Neural-network predictions for materials that may not exist (not calculations)

We ran ML-r2SCAN on Sr₂La₃Au₁₀ [P-3] and found that its ρ·λ is 23.5 ×10⁻¹⁶ Ω m². We ran ML-r2SCAN on Mn2Bi [P4/nmm] and found that its ρ·λ is 19.8 ×10⁻¹⁶ Ω m².